Surrogate-model predictions

| crystal | theory | remark | result |
|---|---|---|---|
| Fd-3m HfW2(110)/P21/c Sr2B2O5(001) interface | estimated r²SCAN+rVV10 | this method failed a lab check: work of separation | ideal work of separation (W_sep) 1.82 J/m2 |
| Zn(0001) on HfC(001) (rock salt structure) | estimated r²SCAN+rVV10 | this method has passed no lab check, and failed one on pairs that react | separation work 1.84 J/m2 |
| P6222 TaGe2(0001)/Cmcm CsCuO(110) interface | estimated r²SCAN+rVV10 | this method failed a lab check: work of separation | ideal work of separation (W_sep) 0.5 J/m2 |
| I4/mcm Ir3Si(101)/Pnma Ca2Ge(001) interface | estimated r²SCAN+rVV10 | this method failed a lab check: work of separation | ideal work of separation (W_sep) 2.72 J/m2 |
| I4/mcm Ni2B(101) on F-43m AlAs(111)A | estimated r²SCAN+rVV10 | this method failed a lab check: work of separation | ideal work of separation (W_sep) 2.26 J/m2 |
| Fd-3m ScNi2(111)/R-3m Sb(0001) interface | estimated r²SCAN+rVV10 | - | ideal work of separation (W_sep) 2.13 J/m2 |
| P63/mmc K3As(0001)/R-3c NaNO3(0001) interface | estimated r²SCAN+rVV10 | - | ideal work of separation (W_sep) 0.51 J/m2 |
| Cmcm LaRh(001)/P63/mmc CaIn2P2(0001) interface | estimated r²SCAN+rVV10 | this method failed a lab check: work of separation | ideal work of separation (W_sep) 2.21 J/m2 |
| Fm-3m MgO(100)/Fm-3m Rb2O(100) interface | estimated r²SCAN+rVV10 | - | ideal work of separation (W_sep) 0.21 J/m2 |
| I4/mmm Pa(110)/Fd-3m LaPt2(111) interface | estimated r²SCAN+rVV10 | - | ideal work of separation (W_sep) 3.41 J/m2 |
| Pnma CoB(001)/P63/mmc LiNbO2(0001) interface | estimated r²SCAN+rVV10 | this method failed a lab check: work of separation | ideal work of separation (W_sep) 1.38 J/m2 |
| P-3m1 Ag2F(10-10)/P63/mmc Pt2Si3(0001) interface | estimated r²SCAN+rVV10 | - | ideal work of separation (W_sep) 2.13 J/m2 |
| Pm-3n V3Ge(110)/Pm-3n V3Sb(110) interface | estimated r²SCAN+rVV10 | - | ideal work of separation (W_sep) 6.53 J/m2 |
| Pm-3m FeNi3(110)/Pnma Sb2Se3(100) interface | estimated r²SCAN+rVV10 | this method failed a lab check: work of separation | ideal work of separation (W_sep) 2.21 J/m2 |
| Pm-3m TaIr3(100)/I-42d ZnGeP2(100) interface | estimated r²SCAN+rVV10 | this method failed a lab check: work of separation | ideal work of separation (W_sep) 3.59 J/m2 |
| Fd-3m LiGa(100)/Pm-3m SrTl(110) interface | estimated r²SCAN+rVV10 | - | ideal work of separation (W_sep) 1.27 J/m2 |
| Pm-3m CuAu3(110)/Fm-3m PtIn2(111) interface | estimated r²SCAN+rVV10 | - | ideal work of separation (W_sep) 2.2 J/m2 |
| P21/c LaTaO4(100) on P21/m ZrSe3(001) | estimated r²SCAN+rVV10 | - | ideal work of separation (W_sep) 0.52 J/m2 |
| Pnma TiB(001)/P213 CoSi(110) interface | estimated r²SCAN+rVV10 | - | ideal work of separation (W_sep) 4.27 J/m2 |
| Fd-3m NdPt2(111)/Pm-3m HoTl(111) interface | estimated r²SCAN+rVV10 | - | ideal work of separation (W_sep) 3.46 J/m2 |
| P63/mmc Re(10-10)/P212121 KAs(001) interface | estimated r²SCAN+rVV10 | this method failed a lab check: work of separation | ideal work of separation (W_sep) 0.88 J/m2 |
| Pnma PdSi(101)/Cmcm YGe3(010) interface | estimated r²SCAN+rVV10 | - | ideal work of separation (W_sep) 2.39 J/m2 |
| P4/mmm FePt(101)/P-3m1 SrMg2Sb2(10-11) interface | estimated r²SCAN+rVV10 | this method failed a lab check: work of separation | ideal work of separation (W_sep) 1.5 J/m2 |
| Pm-3m NdCd(110)/I4/mmm Bi2O2Se(103) interface | estimated r²SCAN+rVV10 | this method failed a lab check: work of separation | ideal work of separation (W_sep) 2.27 J/m2 |
| P63/mmc Tc(0001)/I41/amd YSi2(001) interface | estimated r²SCAN+rVV10 | - | ideal work of separation (W_sep) 3.91 J/m2 |
| Ca(001)/spinel-type MgAl2O4(001) stack | estimated r²SCAN+rVV10 | this method failed a lab check: a work of adhesion's change between two substrates | separation work 0.6 J/m2 |
| I4/mcm RbN3(112)/Fm-3m GeTe(100) interface | estimated r²SCAN+rVV10 | - | ideal work of separation (W_sep) 0.26 J/m2 |
| P-6m2 WC(10-10) on Cmcm CrB(010) | estimated r²SCAN+rVV10 | - | ideal work of separation (W_sep) 6.56 J/m2 |
| Na(110) on YTaO4(−111) (M′-fergusonite structure) | estimated r²SCAN+rVV10 | this method failed a lab check: a work of adhesion's change between two substrates | separation work 0.57 J/m2 |
| Fm-3m Ca(111)/Pm-3n W(100) interface | estimated r²SCAN+rVV10 | - | ideal work of separation (W_sep) 2.65 J/m2 |
| R-3m Bi4Se3(0001)/Im-3m W(111) interface | estimated r²SCAN+rVV10 | - | ideal work of separation (W_sep) 2.19 J/m2 |
| P-6m2 MoP(10-11)/I4/mmm ZrH2(101) interface | estimated r²SCAN+rVV10 | - | ideal work of separation (W_sep) 3.01 J/m2 |